# Estimates from a network trained on simulations for real and hypothetical materials (not calculations)

| Crystal | Symmetry | Theory | Remark | Top optical phonon [cm-1] |
|---|---|---|---|---|
| triclinic Ti₁₂Bi₁₄O₄₅ | P1 | ML-r²SCANh | without LO-TO splitting | 873 |
| triclinic gallium orthovanadate | P1̄ | ML-r²SCAN | without LO-TO splitting | 992 |
| monoclinic ZrTbRbSe₆ | C2/c | ML-r²SCAN+rVV10 | without LO-TO splitting | 255 |
| monoclinic Ag₂Sr₂O₃ | C2/m | ML-r²SCANh | without LO-TO splitting | 563 |